Estimated by a model fitted to DFT

According to ML-r2SCAN, the +2 state of the Ru_C-V_C pair in 3C-SiC has a rate-limiting migration barrier of 5.91 eV.

At the ML-predicted r2SCAN level, germanium migration by the interstitial mechanism in ZnTe (space group F-43m) (zinc-blende, charge +2) shows a diffusion barrier of 0.89 eV.

At the estimated r2SCAN level, the Re_Hf-V_Hf pair [-3] in HfO2 (space group P21/c) (monoclinic) shows an activation energy for migration of 3.57 eV.